# Machine-learning estimates for materials that may not exist

Crystal  Symmetry  Case  Method  Remark  Result
thallium rhodium uranium sulfide Tl₂Rh₂US₆  C2/m, no. 12  vacant rhodium site  ML-HSE06  further charges may be stable  (0/−) charge transition level above the VBM 0.5 eV
tetragonal Nb₅Se₄(100) contact on trigonal Se(101̄0)  -  -  ML-r2SCAN+rVV10 with HSE06 band edges  this method failed a lab check  electron injection barrier 0.9 eV
K₂BaHfW₂O₉  P1, no. 1  -  ML-HSE06  -  predicted energy gap 0.7 eV
amorphous Co73Hf14B13  -  -  ML-r2SCAN  a learned potential made the glass; the modulus is about 15% above a fully relaxed glass's  Young modulus 157 GPa
SnMg₉Pt₂ intermetallic  I4₁/amd, no. 141  -  ML-r2SCAN  -  bare plasma frequency ωpl 3.4 eV
Cd3Sr on amorphous Al2O3  -  -  ML-r2SCAN  a learned potential made the glass  unrelaxed work of separation 1.5 J m-2
rhodium vanadium selenide RhVSe₄  Cm, no. 8  -  ML-PBEsol  -  room-temperature resistivity 122 μΩ cm
amorphous Fe76Si24 oxynitride with 40% N  -  -  ML-r2SCAN+rVV10  a learned potential made the glass  ρ 4.5 g/cm^3
Bi2SiSe5  Pnma  -  ML-r2SCAN  -  predicted energy gap 1.1 eV
palladium phosphide sulfide  P2₁/c, no. 14  vacant palladium site  ML-r2SCAN with HSE06 band edges  further charges may be stable  (0/−) charge transition level above the VBM 0.5 eV
LaNiAsO₆  P6₃22, no. 182  oxygen-on-arsenic antisite  ML-r2SCAN with HSE06 band edges  further charges may be stable  (+/0) charge transition level above the VBM 1.2 eV
As₈S₃  R32, no. 155  As and S on each other's sites, charge: 0  ML-r2SCAN  -  energy required to interchange two atoms on nearby lattice sites 1.0 eV